A fitted model's guesses.

ML-hybrid DFT (HSE06) run on Ra6MgSn3O3 (Cmmm) finished: predicted E_gap = 0.00 eV
ML-HSE06+SOC run on AlAs0.0625P0.9375/In0.25Al0.75P on GaAs(110) (remark: this method failed a lab check) finished: conduction band offset of the second layer with respect to the first layer = 0.18 eV